rhodium containing dissolved phosphorus at 750 kelvin
functional: ML-r²SCAN
free energy of segregation to grain boundaries: -1.5 eV

Ba in hcp Co at 400 K
functional: ML-r²SCAN
free energy of segregation to grain boundaries: -2.1 eV

aluminum containing dissolved technetium at 500 kelvin
functional: ML-r²SCAN
free energy of segregation to grain boundaries: -0.3 eV

copper containing dissolved tellurium at 650 kelvin
functional: ML-r²SCAN
free energy of segregation to grain boundaries: -0.9 eV

copper containing dissolved rhenium at 750 kelvin
functional: ML-r²SCAN
free energy of segregation to grain boundaries: -0.3 eV

palladium containing dissolved tellurium at 850 kelvin
functional: ML-r²SCAN
free energy of segregation to grain boundaries: -0.5 eV

P in Al at 400 K
functional: ML-r²SCAN
free energy of segregation to grain boundaries: -0.6 eV

cobalt containing dissolved fluorine at 450 kelvin
functional: ML-r²SCAN
free energy of segregation to grain boundaries: -1.3 eV

Tl in Pt at 650 K
functional: ML-r²SCAN
free energy of segregation to grain boundaries: -0.4 eV

H in W at 500 K
functional: ML-r²SCAN
free energy of segregation to grain boundaries: -1.4 eV

Hf in Ag at 650 K
functional: ML-r²SCAN
free energy of segregation to grain boundaries: -0.1 eV

copper containing dissolved bromine at 850 kelvin
functional: ML-r²SCAN
free energy of segregation to grain boundaries: -1.1 eV

Cl in Pd at 600 K
functional: ML-r²SCAN
free energy of segregation to grain boundaries: -0.9 eV

Sb in Ni at 900 K
functional: ML-r²SCAN
free energy of segregation to grain boundaries: -0.7 eV

palladium containing dissolved thallium at 600 kelvin
functional: ML-r²SCAN
free energy of segregation to grain boundaries: -0.3 eV

silicon in hexagonal close-packed cobalt at 600 K
functional: ML-r²SCAN
free energy of segregation to grain boundaries: -0.3 eV